Estimates, from a fitted model

# ML-estimated band gap energy [electron-volts]; ML-estimated Debye temperature θ_D [kelvin]; ML-estimated melting temperature [K]
BiOBr0.19I0.81 1.71 150 910
F2S 4.25 180 243
Sc2Te1.5O1.5 1.01 290 1808
La4Fe0.6Zn0.4Sb2S10 1.25 260 1425
Cl6Pb4Se 2.89 150 795
Ba2In1.33Ga0.67Se5 (Pbca) 2.23 190 1299
O6Si2SrZn 6.25 510 1567
LiY5In5AgTe16 0.77 180 1135
Bi2Ge2MnSSe6 0.88 190 942
KSnAsS4 2.11 190 773
Sr5In4Te4O7 1.86 230 1502
SnTe0.94S0.06 0.25 200 1009
GaSe0.6S0.4 2.27 220 1202
Li0.95Zn0.1Sn1.9Al0.05P3 (Cmc21) 1.51 330 966
Cs6Cu9LaTe14Yb3 0.92 150 1216
Cu2KO3 1.07 300 1197
GaAs0.24P0.76 2.13 410 1570
Cs2AgPr0.14Sb0.86I6 1.79 120 775
BiOTe2Y 0.47 180 1368
YbMnB5O10 3.63 660 1493
Cd2.92In0.08As2 0.37 180 987
Tl0.01Ni0.99O 3.75 580 2163
Ag3Cu3S8Sm2Sr2 1.80 260 1323
Er3LuS6 2.36 270 1855
Cs3Gd7Pt3Se15 1.13 180 1634
Al0.93Ga0.07Sb0.44As0.56 1.61 340 1397
As2IrOs 0.71 320 1831
Sn0.99Pt0.01O2 3.70 550 2180
AlSb0.96As0.04 1.63 300 1273
BrCdCl 5.03 160 816
Mn0.8Pd0.2Ga2Cl8 3.46 170 479
CuScTe2 (P-3m1) 0.49 210 1404